Surrogate-model predictions

zinc-blende GaAs (space group F-43m), C on As's site next to Mg on Ga's site / ML-estimated HSE06 hybrid DFT / E<sub>b</sub> (energy released on pairing) for E<sub>F</sub> at midgap: -0.15 eV
elemental silicon (Si), substitutional Ag dopant adjacent to a substitutional S dopant / ML-predicted HSE06 hybrid DFT (remark: shallow levels aren't counted) / (1+/0) CTL above the VBM: 0.41 eV
alpha-aluminium oxide, Fe-on-Al substitution adjacent to a N-on-O substitution / ML-predicted HSE06 hybrid DFT / E<sub>b</sub> (energy released on pairing) for (Fe<sub>Al</sub>–N<sub>O</sub>)<sup>1+</sup> formed from Fe<sub>Al</sub><sup>0</sup> + N<sub>O</sub><sup>1+</sup>: 0.77 eV
boron nitride (BN) (space group F-43m, no. 216), Fe-on-B substitution adjacent to a Nb-on-B substitution / ML-estimated HSE06 hybrid DFT (remark: shallow levels aren't counted) / (1-/2-) CTL above the VBM: 5.66 eV
zinc-blende ZnS (space group F-43m, no. 216), Mo hopping between interstitial positions, charge state +4 / ML-predicted r2SCAN meta-GGA / migration barrier: 1.54 eV
monoclinic zirconium oxide (space group P2<sub>1</sub>/c, no. 14), Si hopping between interstitial positions, charge state +2 / ML-r2SCAN meta-GGA / migration barrier: 2.6 eV
aluminium nitride (AlN), Li-on-Al substitution adjacent to a vacancy on the Al sublattice / ML-HSE06 hybrid DFT (remark: shallow levels aren't counted) / (1+/0) CTL above the VBM: 1.09 eV
wurtzite BeO (space group P63mc), Ta on Be's site next to Te on O's site / ML-HSE06 hybrid DFT (remark: shallow levels aren't counted) / (3-/4-) CTL above the VBM: 9.44 eV
4H-carborundum, As-on-Si substitution adjacent to Cr in an interstitial position / estimated HSE06 hybrid DFT (remark: shallow levels aren't counted) / (1+/0) CTL above the VBM: 2.47 eV
2H-molybdenum(IV) sulfide (space group P6<sub>3</sub>/mmc, no. 194), In-on-Mo substitution adjacent to an O-on-S substitution / ML-predicted HSE06 hybrid DFT / E<sub>b</sub> (energy released on pairing) for E<sub>F</sub> at midgap: 0.31 eV
tetragonal stannous oxide (space group P4/nmm, no. 129), Mg hopping between interstitial positions, charge state +2 / ML-estimated r2SCAN meta-GGA / migration barrier: 0.66 eV
alpha-quartz germanium oxide, Ta-on-Ge substitution adjacent to a Te-on-O substitution / ML-HSE06 hybrid DFT / E<sub>b</sub> (energy released on pairing) for (Ta<sub>Ge</sub>–Te<sub>O</sub>)<sup>1+</sup> formed from Ta<sub>Ge</sub><sup>1+</sup> + Te<sub>O</sub><sup>0</sup>: 0.25 eV
bixbyite In2O3 (space group Ia-3), S on O's site next to S on O's site / ML-estimated HSE06 hybrid DFT / E<sub>b</sub> (energy released on pairing) for (S<sub>O</sub>–S<sub>O</sub>)<sup>6+</sup> formed from S<sub>O</sub><sup>2+</sup> + S<sub>O</sub><sup>4+</sup>: -0.95 eV
beta-trisilicon tetranitride, Na-on-Si substitution adjacent to a Ti-on-Si substitution / surrogate HSE06 hybrid DFT / E<sub>b</sub> (energy released on pairing) for neutral pair from neutral constituents: 0.52 eV
hexagonal La2O3 (space group P-3m1), Li on La's site next to Si on O's site / surrogate HSE06 hybrid DFT (remark: shallow levels aren't counted) / (3-/4-) CTL above the VBM: 4.26 eV
monoclinic hafnium dioxide (space group P2<sub>1</sub>/c, no. 14), Be-on-Hf substitution adjacent to a Sn-on-Hf substitution / estimated HSE06 hybrid DFT / E<sub>b</sub> (energy released on pairing) for (Be<sub>Hf</sub>–Sn<sub>Hf</sub>)<sup>0</sup> formed from Be<sub>Hf</sub><sup>0</sup> + Sn<sub>Hf</sub><sup>0</sup>: 0.37 eV